Crystal	Symmetry	Theory	Result
Ag$_{2}$WO$_{4}$	Cmmm, orthorhombic	ML-r²SCAN with spin–orbit coupling	linear spin-splitting coefficient for holes 0.0000 eV Å
PaCr$_{4}$C$_{4}$	I4/m, tetragonal	ML-r²SCAN	optical reflectivity R at 450 nm 46.5 %